{"formula": "Ag2CdSiSe3S", "sg": "No. 8", "case": "substitutional vanadium on the silicon site, in the growth limit that most favours this defect", "xc": "ML-r2SCAN+rVV10 with HSE06 band edges", "remark": "further charges may be stable", "defect formation energy at mid-gap [eV]": 0.8}
{"formula": "AgMg(110) on ZrSiO4(101) (zircon structure)", "xc": "ML-r2SCAN+rVV10", "remark": "this method failed a lab check", "separation work [J m-2]": 1.3}